Surrogate-model predictions for real and hypothetical materials.

We ran ML-r2SCAN with hybrid band edges on a-Ge0.6Ga0.4O1.8/GaN (remark: a learned potential made the glass; this method failed a lab check) and found that its conduction band offset ΔE_c (positive if lower in the semiconductor) is 0.8 eV. We ran ML-r²SCAN on amorphous Zr72Mg19In9 oxynitride with 19% N (remark: a learned potential made the glass) and found that its static relative permittivity is 23. When LaYBiSb (space group R3m) is calculated with ML-r2SCAN+rVV10, the B_0 is 58 GPa. When Au and Cu on each other's sites in Cu7Au (space group Fm-3m) (charge: 0) is calculated with ML-r²SCAN, the formation energy of a close antisite pair is 0.0 eV. When the Ga(010)/1L-MoSSe (S side down) junction is calculated with ML-r2SCAN+rVV10 with HSE06 band edges (remark: this method failed a lab check), the n-type Schottky barrier is 0.4 eV. When Sc4MnRu (space group P4/mmm) is calculated with ML-r²SCAN, the modulus of elasticity in shear is 41 GPa. When a (001) slab of CsLiCdSe2 (space group I-4m2) is calculated with ML-r2SCAN+rVV10, the ionization energy is 2.8 eV. When the Ir(100)/1L-GeSe junction is calculated with ML-r2SCAN+rVV10 with HSE06 band edges (remark: this method failed a lab check), the n-type Schottky barrier is 0.7 eV. We ran ML-HSE06 + SOC on the GaAs/SiGe (Ge content 84.375%) interface, pseudomorphic on AlP(001) (remark: this method failed a lab check) and found that its valence band offset ΔE_v (positive if lower in the second layer) is -0.5 eV. When NiTe3S3 (space group Cm) is calculated with ML-r2SCAN+rVV10, the formation energy per atom is -0.1 eV/atom. When Ca3Al2N4 (space group C2/c) is calculated with ML-r²SCAN, the modulus of elasticity in shear is 77 GPa. When Pd6As2Te3Se (space group C2/m) is calculated with ML-r²SCAN, the B_0 is 96 GPa. When KLuSe2 (space group R-3m) is calculated with ML-r2SCAN and r2SCAN+rVV10, the electronic part of the relative permittivity (ε_el) is 5.1. When one titanium and one lithium atom with their lattice sites swapped in LiTiO2 (space group Pmmn) (charge: 0) is calculated with ML-r²SCAN, the formation energy of a close antisite pair is 1.4 eV. When Cs3TlSe3 (space group Pc) is calculated with ML-HSE06, the estimated E_g is 2.3 eV. When melt-quenched amorphous aluminum strontium silicon oxynitride (Sr/(Al+Sr+Si) = 0.32, Si/(Al+Sr+Si) = 0.12, N/(N+O) = 0.47) is calculated with ML-r2SCAN+rVV10 (remark: a learned potential made the glass), the formation energy is -2.3 eV/atom.